{"compound": "Ce2GeI2", "space_group": "P-3m1, trigonal", "method": "ML-HSE06", "estimated band-gap energy [eV]": 0.69}
{"compound": "InSb–a-ZnO interface", "method": "ML-r2SCAN with hybrid band edges", "remark": "a learned potential made the glass; this method failed a lab check", "conduction-band offset ΔEc (barrier for electrons) [eV]": 0.77}
{"compound": "Pmc2_1 ScAlN2(100) [wurtzite (11-20)]/P3_221 SiO2(10-10) stack", "method": "ML-r2SCAN+rVV10 with HSE06 band edges", "valence band offset (film relative to the substrate) [eV]": 2.90}
{"compound": "junction between AlxGa1−xAs (x = 0.5625) and GaAs1−xPx (x = 0.5) (substrate: GaAs(110))", "method": "ML-HSE06+SOC", "remark": "this method failed a lab check", "conduction band offset (second layer relative to the first layer) [eV]": -0.14}
{"compound": "(310)-oriented CrZn4LiF12 surface", "space_group": "P2_12_12, orthorhombic", "method": "an ML model of the study of adsorption in HSE06 (starting from r2SCAN's structures)", "CO adsorption energy (HSE06) [eV]": -0.75}
{"compound": "lutetium tetraboride (LuB4)", "space_group": "P4/mbm, tetragonal", "system": "(211) facet", "method": "ML-r2SCAN", "work function Φ [eV]": 4.04}
{"compound": "YCu5 on ZnO(10-10)", "method": "ML-r2SCAN", "interfacial energy γ [J/m2]": -1.36}
{"compound": "Cs7B2MoAs2HO15", "space_group": "P2_1/c, monoclinic", "method": "ML-r2SCAN", "average electron effective mass [m0]": 15.7}
{"compound": "(10-13)-oriented InAgSr surface", "space_group": "P6_3mc, hexagonal", "method": "ML-r2SCAN+rVV10", "surface formation energy [J/m2]": 0.83}
{"compound": "(130)-oriented Ti3SiC surface", "space_group": "Cmcm, orthorhombic", "method": "ML-r2SCAN", "ΔE_ads(NH2) at the r²SCAN level [eV]": -1.90}
{"compound": "monolayer HfSe2 in contact with Zr(0001)", "method": "ML-r2SCAN+rVV10", "unrelaxed interfacial cleavage energy [J/m2]": 2.17}
{"compound": "P-3m1 Li2CeN2(0001)/Pm-3m BaZrO3(110) stack", "method": "ML-r2SCAN+rVV10 with HSE06 band edges", "valence band offset (film relative to the substrate) [eV]": 2.80}
{"compound": "two-layer P2PdTe6 slab", "method": "ML-r2SCAN+rVV10", "remark": "this method failed a lab check", "work of separation W_sep [J/m2]": 0.352}
{"compound": "(3-1-21)-oriented Nb3CeS6 surface", "space_group": "R-3, rhombohedral", "method": "ML-r2SCAN", "surface formation energy [J/m2]": 0.72}
{"compound": "bilayer FeSiSe3", "method": "ML-r2SCAN+rVV10", "remark": "this method failed a lab check", "work of separation W_sep [J/m2]": 0.273}
{"compound": "YPt3B", "space_group": "Pm-3m", "system": "(111) surface", "method": "ML-r2SCAN+rVV10", "work function Φ [eV]": 4.65}